Machine-learning estimates, not calculations

compound; symmetry; system; theory; migration barrier [eV]
rock-salt MgO; Fm-3m; migration of the silver interstitial, 2+ charge state; ML-predicted r²SCAN; 1.19
diamond-cubic Ge; Fd-3m; migration of the Cu_Ge–V_Ge pair, 2+ charge state; ML-r²SCAN; 0.84
ZrO2; P42/nmc; Al migration by the interstitial mechanism, tetragonal, charge +1; surrogate HSE; 1.75